Note: every value here is a machine-learned estimate of the named method's result; none was calculated or measured. Some random noise has been added.

We consider Sn on a host lattice site at the boundary between Ge(111) and a film of Ru2Si (Co2Si type) (remark: an idealized interface), for which the surrogate DFT-r2SCAN bulk-to-interface segregation energy is about -0.22 eV.
Going by surrogate DFT-HSE06, the E_bind (neutral defects, isolated defects minus complex) for the (La_Ge–Cu_i) defect complex in zinc blende SiGe (#216, ordered alloy phase) should be about 2.23 eV.
The value we adopt for the surrogate DFT-r2SCAN relaxed adhesion energy (work per area to split the interface, minimized over which surface keeps the impurity) of the CuAu(101)/C40-structured TaSi2(11-21) interface with Cl at 1/2 monolayer coverage (remark: not checked against measurements) is 0.09 J/m^2.
Within surrogate DFT-HSE06, the pairing energy (isolated neutral defects minus neutral pair, positive if bound) for a defect pair in 1L MoS2 with one Nb atom adsorbed on the sheet next to an added Cu atom on top of the layer comes to 2.1 eV.
Surrogate DFT-HSE06 interstitial-to-cluster binding energy for the complex formed when an extra O atom between lattice sites joins a monovacancy with two Be substituted in its first shell in Si (remark: all defects neutral): about 2.9 eV.
